Estimated by a model fitted to DFT

ML-predicted DFT-HSE06 predicts that the sulfur-cobalt pair (S_O–Co_i) in monoclinic HfO2 in P2_1/c (remark: shallow levels aren't counted) has a donor level (+/0) above Ev of 4.07 eV.
ML-DFT-HSE06 gives B on Al's site next to interstitial O in α-Al2O3 in R-3c (remark: shallow levels aren't counted) a donor level (+/0) above Ev of 1.66 eV.